Estimated by a model fitted to DFT

compound & symmetry & case & functional & result \\
\hline
HfO2 & Pca21 & Nb on Hf's site next to interstitial Hf & estimated DFT-HSE06 & binding energy E$_b$ for Nb$_{Hf}$′ + Hf$_{i}^{•}$ -> (Nb$_{Hf}$–Hf$_{i}$)$^{×}$ (positive if bound) 1.56 eV \\
4H-SiC & P63mc & Cl on Si's site next to H on C's site & ML-estimated DFT-HSE06 & binding energy E$_b$ for Cl$_{Si}^{••}$ + H$_{C}$′ -> (Cl$_{Si}$–H$_{C}$)$^{•}$ (positive if bound) 3.49 eV \\
alpha-Al$_2$O$_3$ & R$\bar{3}$c, rhombohedral & nearest-neighbor Ge$_{Al}$–Sc$_{Al}$ pair & ML-estimated DFT-HSE06 & binding energy E$_b$ for neutral pair from neutral constituents (positive if bound) 0.17 eV \\